These calculated values have been blurred a little, so none is exact.

Note that the approximate DFT-HSE06 E_bind (neutral defects, > 0 is attractive) for the Al-Hf pair (Al_{Y}–Hf_{Y}) in cubic Y2O3 is 0.55 eV.
Estimated E_bind (neutral defects, > 0 is attractive) for the Al-vacancy pair (Al_{Zn}–V_{In}) in indium gallium zinc oxide InGaZnO4 (P2/m, an ordered alloy) (remark: Al_Zn–v_In(0) can rearrange into a lower defect; Al_Zn–v_In can rearrange into a lower defect; the host may rearrange around v_In(0)) (approximate DFT-HSE06): about 1.7 eV.
Property: E_bind (neutral defects, > 0 is attractive); system: the F-vacancy pair (F_{O}–V_{O}) in bixbyite In2O3 (Ia-3); approximate DFT-HSE06 value: 0.1 eV.
For the Cu-Zn pair (Cu_{Ga}–Zn_{Ga}) in gallium arsenide GaAs, approximate DFT-HSE06 gives the E_bind (neutral defects, > 0 is attractive) as about 0.3 eV.
For the Cl-Si pair (Cl_{O}–Si_{Zn}) in zinc oxide ZnO, approximate DFT-HSE06 gives the E_bind (neutral defects, > 0 is attractive) as about -1.8 eV.
Evaluating the E_bind (neutral defects, > 0 is attractive) for the Ta-N pair (Ta_{Hf}–N_{i}) in monoclinic HfO2 (P2_1/c) (remark: Ta_Hf–N_i can rearrange into a lower defect; N_i can rearrange into a lower defect) with approximate DFT-HSE06 gives about 2.97 eV.
Approximate DFT-HSE06 predicts the E_bind (neutral defects, > 0 is attractive) for the In-N pair (In_{Ge}–N_{Ge}) in Ge to be about 1.14 eV.
